B4 Mn1 Nb3 [#6] was studied in ML-r²SCAN, where its elastic stiffness constant C$_{11}$ equals 505 GPa. Al10 Cu2 Ge1 Pt4 W1 [#146] was studied in ML-r²SCAN, where its imaginary part of the interband dielectric function at 1.5 eV equals 22.9.